Sr2Mn4AsP3 (P-3m1) / ML-r²SCAN shifted to the HSE06 gap / long-wavelength refractive index 3.1
Li2Ca2SiTe (Pmc21) / ML-r²SCAN+rVV10 shifted to the HSE06 gap / long-wavelength refractive index 3.2
CaZnPAt (R-3m) / ML-r²SCAN+rVV10 shifted to the HSE06 gap / long-wavelength refractive index 2.6
Mg2B2O5 (P1) / ML-r²SCAN+U shifted to the HSE06 gap / long-wavelength refractive index 1.6
Rb4SnS4 (Cc) / ML-r²SCAN+rVV10 shifted to the HSE06 gap / long-wavelength refractive index 1.9
SrZr(PO4)2 (C2/m) / ML-r²SCAN shifted to the HSE06 gap / long-wavelength refractive index 1.7
C4H6AgN3Te5 (Pnma) / ML-r²SCAN+rVV10 shifted to the HSE06 gap / long-wavelength refractive index 2.7
ZnScAlO4 (Imma) / ML-r²SCAN shifted to the HSE06 gap / long-wavelength refractive index 1.9
CaTa2N4 (Cc) / ML-r²SCAN shifted to the HSE06 gap / long-wavelength refractive index 2.7
CaPuF6 (R-3m) / ML-r²SCAN+U shifted to the HSE06 gap / long-wavelength refractive index 1.44
Tl2CdGeS4 (I-42m) / ML-r²SCAN+rVV10 shifted to the HSE06 gap / long-wavelength refractive index 2.7
Ba3Rh2H12 (P-3m1) / ML-r²SCAN shifted to the HSE06 gap + spin-orbit coupling / long-wavelength refractive index 2.0
Na2BaZn2S4 (C2/m) / ML-r²SCAN shifted to the HSE06 gap / long-wavelength refractive index 2.1
BaErSb4S7 (C2) / ML-r²SCAN+U shifted to the HSE06 gap / long-wavelength refractive index 3.0
HfV(PO4)3 (R3c) / ML-r²SCAN shifted to the HSE06 gap / long-wavelength refractive index 2.0
Sn3(AsO4)F3 (R3) / ML-r²SCAN shifted to the HSE06 gap / long-wavelength refractive index 1.9
Nb3ICl7 (Cm) / ML-r²SCAN+rVV10 shifted to the HSE06 gap / long-wavelength refractive index 2.7
YCrSO6 (P-31c) / ML-r²SCAN+U shifted to the HSE06 gap / long-wavelength refractive index 1.9
KThMo7Se2S8 (P21/c) / ML-r²SCAN shifted to the HSE06 gap / long-wavelength refractive index 3.4
Cs2MgGe2S6 (F-43m) / ML-r²SCAN shifted to the HSE06 gap / long-wavelength refractive index 2.0
BiCu3O2(SiO3)2Br (Pmmn) / ML-r²SCAN+rVV10 shifted to the HSE06 gap / long-wavelength refractive index 1.9
Ca12RhV7O32 (P1) / ML-r²SCAN shifted to the HSE06 gap / long-wavelength refractive index 2.0
Zr2O(PO4)2 (C2/m) / ML-r²SCAN shifted to the HSE06 gap / long-wavelength refractive index 1.8
β2-Na2UF6 / ML-r²SCAN+U shifted to the HSE06 gap / long-wavelength refractive index 1.51